Machine-learning estimates, not calculations

formula	case	method	binding energy of the pair in charge state 0 [eV]
β-Si3N4	Ca_Si-P_Si complex	surrogate HSE06	1.26